# Estimates from a network trained on simulations for real and hypothetical materials (not simulated directly)

When the (103) surface of ReCuSn (space group I4/mmm) is calculated with an ML model of the study of adsorption in HSE06 (starting from r2SCAN's structures), the adsorption energy of OH by HSE06 is -0.60 eV.

When the In₂AsSe(110) surface (space group P4/mmm) is calculated with an ML model of the study of adsorption in HSE06+D4 (starting from r2SCAN's structures), the adsorption energy of OH by HSE06+D4 is 0.55 eV.

When the chalcopyrite MgGeP₂(110) surface is calculated with ML-r2SCAN, the adsorption energy of H by r2SCAN is -0.20 eV.

When the Ni₂TaSi(010) surface (space group Pmn2₁) is calculated with ML-r2SCAN, the adsorption energy of O by r2SCAN is -1.77 eV.

When the C₁₁H₁₁NO₄(012) surface (space group P-1) is calculated with ML-RPBE, the adsorption energy of H by RPBE is 0.30 eV.

When the (20-21) surface of Zn3In (space group P63/mmc) is calculated with ML-RPBE, the adsorption energy of Cl by RPBE is -0.64 eV.

When the MoO(101) surface (space group P2₁/m) is calculated with an ML model of the study of adsorption in HSE06 (starting from r2SCAN's structures), the adsorption energy of O by HSE06 is -0.92 eV.

We ran ML-r2SCAN on the Hf₁₂N₅(11-23) surface (space group R-3c) and found that its adsorption energy of F by r2SCAN is -3.14 eV.

We ran ML-RPBE on the ThSe(100) surface (space group Fm-3m) and found that its adsorption energy of CO by RPBE is -1.16 eV.

We ran an ML model of the study of adsorption in HSE06+D4 (starting from r2SCAN+rVV10's structures) on the Er₂Mo₂C₃(001) surface (space group C2/m) and found that its adsorption energy of S by HSE06+D4 is -3.09 eV.

When the (112) surface of LaCu3O6 (space group P-1) is calculated with ML-r2SCAN, the adsorption energy of OH by r2SCAN is 1.05 eV.

When the (31-1) surface of Pa2Pt5 (space group C2/m) is calculated with ML-r2SCAN, the adsorption energy of H2O by r2SCAN is -0.78 eV.

When the Zr₆Zn₃Ir(10-1) surface (space group C2/m) is calculated with ML-RPBE, the adsorption energy of S by RPBE is -3.30 eV.

We ran ML-RPBE on the (11-20) surface of HgGaSbSe (space group R3m) and found that its adsorption energy of Cl by RPBE is -0.30 eV.

When the ordered Na₀.₅Li₀.₅C₆(10-11) surface (space group P-6m2) is calculated with ML-RPBE, the adsorption energy of H by RPBE is -0.63 eV.

When the HfCr₄P₃(102) surface (space group P4/mmm) is calculated with ML-r2SCAN, the adsorption energy of F by r2SCAN is -2.08 eV.

When the CuW₃S₄(010) surface (space group P-1) is calculated with an ML model of the study of adsorption in HSE06+D4 (starting from r2SCAN's structures), the adsorption energy of H by HSE06+D4 is -0.08 eV.

When the Hf₄SiC₂(130) surface (space group Cmcm) is calculated with an ML model of the study of adsorption in HSE06+D4 (starting from r2SCAN's structures), the adsorption energy of F by HSE06+D4 is -2.87 eV.

When the Na₂BeSiS₄(010) surface (space group Pmn2₁) is calculated with ML-r2SCAN, the adsorption energy of CH3 by r2SCAN is 1.82 eV.

We ran ML-RPBE on the ThPd₂As₂(201) surface (space group Pnma) and found that its adsorption energy of H by RPBE is -0.24 eV.

We ran ML-r2SCAN on the Al₃Cu₇P₄(20-1) surface (space group C2/m) and found that its adsorption energy of F by r2SCAN is -1.74 eV.

We ran ML-BEEF-vdW, on RPBE's structures on the CeNiC₂(131) surface (space group Amm2) and found that its adsorption energy of H by BEEF-vdW is -0.82 eV.

We ran an ML model of the study of adsorption in HSE06 (starting from r2SCAN's structures) on the ZrCuGeP(102) surface (space group P4/nmm) and found that its adsorption energy of S by HSE06 is -1.72 eV.

We ran ML-RPBE on the ZrTa₅C₄(100) surface (space group C2/m) and found that its adsorption energy of C by RPBE is -0.34 eV.